Surrogate-model predictions

Crystal  Symmetry  System  Functional  Remark  Result
monoclinic hafnium dioxide  -  Cu_Hf-La_Hf associate  ML-estimated HSE06  shallow levels aren't counted  triple acceptor level (-2/-3) below Ec 3.21 eV
α-Al2O3  R-3c  S on O's site next to a vacancy of Al  estimated HSE06  shallow levels aren't counted  transition level (+3/+1) below Ec 6.15 eV